Estimates, from a fitted model

Each compound, then its ML-estimated energy gap [eV]
Co2Hf2La4O13 | 2.03
AlKSe2 | 3.54
Mn2TeO | 1.83
Rb2ZnRuI7 | 1.33
Cu7GeS5Br | 1.72
AgDyS1.95Te0.05 | 2.27
SnH5CI1.4Br1.6N2 | 1.93
Cs2AgBiBr5.3I0.7 | 2.23
La0.5Nd1.5Br5 | 1.93
RbHfAsO5 | 4.97
Ti2Dy2Se2O5 | 1.15
IrTaPb (F-43m) | 1.48
Pr0.9La0.1Er3S6 | 2.26
Ba2SmTa0.9Nb0.1O6 | 4.19
In0.34Ga0.66As | 0.97
SrAgSn3Bi7Se15 | 0.62